ML-r²SCAN with HSE06's shift gives amorphous Zr55Hf24N21 oxide (remark: a learned potential made the glass; this method failed a lab check) an estimated optical band gap Eg from the Tauc plot of 4.22 eV.
ML-r²SCAN with HSE06's shift predicts that amorphous La80Cu20 oxide (remark: a learned potential made the glass; this method failed a lab check) has an estimated optical band gap Eg from the Tauc plot of 4.12 eV.
ML-r²SCAN with HSE06's shift predicts that non-crystalline ScSiON (23.9 at.% Sc, 15.9 at.% Si, 45.1 at.% O and 15 at.% N) (remark: a learned potential made the glass; this method failed a lab check) has an estimated optical band gap Eg from the Tauc plot of 4.44 eV.
ML-r²SCAN with HSE06's shift predicts that non-crystalline Ge-Te-As-S (18 at.% Te, 16 at.% As and 13 at.% S, balance Ge) (remark: a learned potential made the glass; this method failed a lab check) has an estimated optical band gap Eg from the Tauc plot of 0.40 eV.
ML-r²SCAN with HSE06's shift predicts that non-crystalline silicon zirconium aluminum zinc oxide (Zr/(Si+Zr+Al+Zn) = 0.11, Al/(Si+Zr+Al+Zn) = 0.1, Zn/(Si+Zr+Al+Zn) = 0.09) (remark: a learned potential made the glass; this method failed a lab check) has an estimated optical band gap Eg from the Tauc plot of 5.91 eV.
ML-r²SCAN with HSE06's shift predicts that non-crystalline tantalum aluminum zirconium barium oxide (Al/(Ta+Al+Zr+Ba) = 0.17, Zr/(Ta+Al+Zr+Ba) = 0.09, Ba/(Ta+Al+Zr+Ba) = 0.03) (remark: a learned potential made the glass; this method failed a lab check) has an estimated optical band gap Eg from the Tauc plot of 4.77 eV.
ML-r²SCAN with HSE06's shift predicts that a-Sn-Sb-Ag (13 at.% Sb and 3 at.% Ag, balance Sn) (remark: a learned potential made the glass; this method failed a lab check) has an estimated optical band gap Eg from the Tauc plot of 0.36 eV.
ML-r²SCAN with HSE06's shift predicts that non-crystalline silicon lithium germanium oxide (Li/(Si+Li+Ge) = 0.27, Ge/(Si+Li+Ge) = 0.06) (remark: a learned potential made the glass; this method failed a lab check) has an estimated optical band gap Eg from the Tauc plot of 6.05 eV.